Machine-learning estimates for possibly hypothetical materials (not first-principles results):

ML-DFT-r2SCAN predicts that CsAsO2 in Pbcm has a shear modulus of elasticity of 9 GPa.